Neural-network predictions for real and hypothetical materials (not first-principles results)

With ML-r2SCAN+rVV10, we obtain for orthorhombic Mg2SiTe4 in Pmma (for T = 300 K) a lattice thermal conductivity κ_pure of isotopically pure material of 2.1 W/m-K.